Surrogate-model predictions

compound; method; remark; work of separation (WoS) [J/m^2]
hexagonal MgB2 (10-11)/trigonal TiS2 (0001); ML-r²SCAN+rVV10; this method failed a lab check: work of separation; 1.3